{"formula": "tetragonal BaSe3 (001) with a cubic GaSb (100) overlayer", "xc": "ML-r2SCAN+rVV10", "remark": "this method failed a lab check", "work of interfacial separation [J/m^2]": 1.2}
{"formula": "cubic ZrO2 (111) with a hexagonal AgCoO2 (0001) overlayer", "xc": "ML-r2SCAN+rVV10", "remark": "this method failed a lab check", "work of interfacial separation [J/m^2]": 0.9}
{"formula": "Fm-3m Ag(100) on Cmc21 Si2N2O(110), fit 3", "xc": "ML-r2SCAN+rVV10", "remark": "this method failed a lab check", "work of interfacial separation [J/m^2]": 1.3}
{"formula": "skutterudite IrSb3 (110) with a cubic SrSe (100) overlayer", "xc": "ML-r2SCAN+rVV10", "remark": "this method failed a lab check", "work of interfacial separation [J/m^2]": 0.6}
{"formula": "chalcopyrite CaGeN2 (110) with a tetragonal Ba2CaWO6 (001) overlayer", "xc": "ML-r2SCAN+rVV10", "remark": "this method failed a lab check", "work of interfacial separation [J/m^2]": 1.9}
{"formula": "Fm-3m Cu(100) on R-3 ZnPdF6(12-32)", "xc": "ML-r2SCAN+rVV10", "remark": "this method failed a lab check", "work of interfacial separation [J/m^2]": 2.2}
{"formula": "cubic CdS (110) with a tetragonal MoSi2 (001) overlayer", "xc": "ML-r2SCAN+rVV10", "remark": "this method failed a lab check", "work of interfacial separation [J/m^2]": 1.1}
{"formula": "cubic ZnS (110) with a cubic LaRh2 (110) overlayer", "xc": "ML-r2SCAN+rVV10", "remark": "this method failed a lab check", "work of interfacial separation [J/m^2]": 1.8}